single-layer WSSe (S side down) contacted by Cu(100) by ML-r2SCAN+rVV10 with HSE06 band edges (remark: this method failed a lab check) => electron barrier 0.50 eV